# Properties predicted by machine learning for known or invented materials (not first-principles results)

| Compound | Method | Remark | Electron barrier from the first layer into the second [eV] |
|---|---|---|---|
| In0.4375Ga0.5625As/In0.25Al0.75As0.8125Sb0.1875 on Al0.5Ga0.5As0.25Sb0.75(001) | ML-HSE06 + SOC | this method failed a lab check | 0.9 |